A fitted model's guesses:

## SrPdIn6 in P4/mmm, No. 123
ML-r²SCAN+rVV10 results
predicted band gap: 0.00 eV

## Cr3Ni3Pd in Cmmm
ML-r²SCAN results
predicted band gap: 0.00 eV

## Zn2Ga3Hg4Ir9 in P4/mmm, No. 123
ML-r²SCAN results
predicted band gap: 0.00 eV

## Zr2ZnN in R-3m, No. 166
ML-r²SCAN results
predicted band gap: 0.00 eV

## Mn3V2O8 in Cmce, No. 64
ML-r²SCAN results
predicted band gap: 1.50 eV

## Y3PdHg8 in R3m, No. 160
ML-r²SCAN results
predicted band gap: 0.00 eV

## La4BrCl3 in I4/mmm, No. 139
ML-r²SCAN+rVV10 results
predicted band gap: 0.00 eV

## Ti4IrN2 in Cmcm, No. 63
ML-r²SCAN results
predicted band gap: 0.00 eV